Approximate values from a learned model (not simulated directly):

Compound, Symmetry, Theory, Transport spin polarization [%]
Heusler Ni₂ScAl, -, ML-r2SCAN, 17
Fe6SGaN2, Fm-3m, ML-r2SCAN, 0
rhombohedral LaIr₂Fe₉, R3̄m, ML-r2SCAN, 53
cubic Ba₈CaFe₂Tc₁₀Rh₁₂, P4̄3m, ML-r2SCAN, 0